| compound | symmetry | functional | remark | result |
|---|---|---|---|---|
| tetragonal AlTa2 | P42/mnm | ML-r2SCAN meta-GGA | - | plasma frequency ω_p 2.56 eV |
| L12 ThRh3(110)/cubic zinc sulfide (110) interface, fit 2 | - | ML-r2SCAN+rVV10 | this method failed a lab check | interface separation energy 2.27 J/m² |
| gadolinium diboride on a c-BN(001) substrate | - | ML-r2SCAN with HSE06 band edges | this method failed a lab check; 4f levels left out | E_c − E_F at the interface 3.00 eV |
| tetragonal AuRh2TaTe4 | P-42m | ML-r2SCAN meta-GGA | - | optical dielectric constant calculated with r2SCAN 11.5 |